These calculated values have been blurred a little, so none is exact

Compound	Case	Method	Equilibrium binding energy at mid-gap [eV]
ferroelectric orthorhombic HfO2	Si_Hf-Si_Hf pair	approximate HSE06	1.07